Properties predicted by machine learning for known or invented materials (not first-principles results)

ML-DFT (r2SCAN) run on hexagonal Mn₆Fe₇CuSb₉ (P6/mmm, No. 191) finished: average interband contribution to Im(ε) in the 800–2500 nm range = 29.1
ML-r2SCAN+D4 run on tetragonal MnSiTe (P4/ncc, No. 130) finished: total DOS at the Fermi energy = 0.348 per eV per atom
ML-r2SCAN+rVV10 run on monoclinic Mg₂Be₂Te₃Se (C2, No. 5) finished: hole effective mass along [001] = 0.70 m_e
ML-r2SCAN+U run on Ac2WO6 (P321) finished: in-plane (ab) hole effective mass = 6.8 m_e
ML-DFT (r2SCAN) run on tetragonal Sr₅Y (P4/mmm, No. 123) finished: S-wave velocity V_S = 1.64 km/s
ML-DFT (r2SCAN) run on tetragonal In₈Bi₃Pd₆Pt₃ (P4/mmm, No. 123) finished: wavelength at the reflectance minimum = 508 nm
ML-DFT (r2SCAN) run on monoclinic LaY₅Se₆ (C2/m, No. 12) finished: dielectric loss factor ε″ at 633 nm wavelength = 2.5
ML-hybrid DFT (HSE06) run on rhombohedral BS (boron monosulfide) (R3̄m, No. 166), F_S defect (remark: further charges may be stable) finished: (+1/0) level's depth below the conduction band minimum = 1.91 eV
ML-DFT (PBEsol) run on NaAc2Cu9 (P4/mmm) finished: volume per atom = 17.4 Å³/atom
ML-DFT (r2SCAN) run on PrFe2Si2Ni3Os7 (I4/mmm) finished: absorptive part of the interband relative permittivity at 0.75 eV = 66
ML-hybrid DFT (HSE06) run on orthorhombic C₄H₈N₂O₂ (Pbca, No. 61) finished: refractive index n = 1.587
ML-DFT (r2SCAN) run on Pt8Hg (P-3m1) finished: volume per atom = 15.8 Å³/atom
ML-r2SCAN shifted to the HSE06 gap run on Bi2O2(SO4) (Ccce) finished: birefringence Δn at 589 nm = 0.046
ML-DFT (r2SCAN) run on hexagonal Mn₄InAlC₂ (P6̄m2, No. 187) finished: volume-normalised absorption cross-section of a small spherical particle in water over 400–700 nm = 12.2 μm²/μm³
ML-DFT (r2SCAN) run on orthorhombic Sr₃P₄ (Fdd2, No. 43) finished: E_g (r2SCAN, no SOC) = 1.06 eV
ML-r2SCAN+U run on rhombohedral CuNbWO₆ (R3, No. 146) finished: hole density-of-states effective mass = 13.1 m_e